{"compound": "Na2Mg4SiTe3(001) surface", "space_group": "Pmmn, No. 59", "method": "ML-r2SCAN meta-GGA", "VBM depth below vacuum [eV]": 3.2}